Q: What does ML-DFT (r2SCAN) give for HfTi5B4TeS3 (space group P6_3/mmc)?
A: The E_f is -1.24 eV atom⁻¹.

Q: What does ML-DFT (r2SCAN) give for a-Si0.78Ta0.13Al0.09Ox (remark: a learned potential made the glass)?
A: The form. energy is -2.93 eV atom⁻¹.

Task: estimate the ML-HSE06+SOC result for Zn0.5Cd0.5S/In0.125Al0.875P0.9375Sb0.0625 on GaP(001) (remark: this method failed a lab check).
Answer: Ev(Zn0.5Cd0.5S) - Ev(In0.125Al0.875P0.9375Sb0.0625) -0.97 eV

Task: estimate the ML-DFT (r2SCAN) result for YPt3B2 (space group P-4m2).
Answer: intrinsic resistivity at 300 K 56 μΩ·cm

Q: What does ML-r2SCAN-L give for Mg2Tl3ZnIn6 (space group I4/mmm)?
A: The E_f is 0.02 eV atom⁻¹.

Task: estimate the ML-r2SCAN on a learned potential's paths result for Au migration by the interstitial mechanism in K3Au3C (space group Fd-3m) (path: the easiest).
Answer: diffusion barrier 0.36 eV

Task: estimate the ML-r2SCAN+rVV10 result for a-La0.4Ge0.31Al0.29O1.66 (remark: a learned potential made the glass).
Answer: E 85 GPa

Task: estimate the ML-hybrid DFT (HSE06) result for TiNb2OAs4 (space group Cmcm).
Answer: predicted electronic band gap 0.00 eV

Q: What does ML-r2SCAN+rVV10 with HSE06 band edges give for I-42d magnesium germanium phosphide (001)/R-3m copper aluminum oxide (01-12)?
A: The Ev(MgGeP2) - Ev(CuAlO2) is 0.92 eV.

Q: What does ML-DFT (r2SCAN) give for Be12Sb4O21 (space group C2/c) (300 K)?
A: The κ_lat without phonon-isotope scattering is 12.1 W/mK.

Task: estimate the ML-hybrid DFT (HSE06) result for Sr2TeAs15Pd3F2 (space group C2).
Answer: predicted electronic band gap 0.00 eV

Task: estimate the ML-hybrid DFT (HSE06) result for a (120)-oriented Li2MgGeS4 surface (space group Pmn2_1) (from the bulk band edges).
Answer: ionization potential (IP) 6.76 eV